- Rh2MgY2 (P4/mbm, #127): ML-r²SCAN plasma energy 3.43 eV